Output of a DFT surrogate for real and hypothetical materials.

[ML-r2SCAN+rVV10] RuPoBr6 in P1: spacing of the two lowest CBs = 0.31 eV
[ML-r2SCAN+rVV10] C15H11ClSe2 in R-3m: spacing of the two lowest CBs = 0.02 eV
[ML-r2SCAN+rVV10] orthorhombic SnAgBr3 in Cmc2_1: spacing of the two lowest CBs = 0.11 eV
[ML-r2SCAN+rVV10] triclinic C14H14Cl2N2O4 in P1: spacing of the two lowest CBs = 0.44 eV